Surrogate-model predictions

ML-predicted HSE run on polar orthorhombic hafnium oxide (Pca21, No. 29), Sr at the Hf position paired with a Li interstitial (Sr_Hf–Li_i) (remark: shallow levels aren't counted) finished: (+1/-1) CTL below the CBM = 5 eV
ML-HSE run on 4H-SiC (P63mc), P on C's site next to S on Si's site (remark: shallow levels aren't counted) finished: (+2/+1) CTL above the VBM = 1.28 eV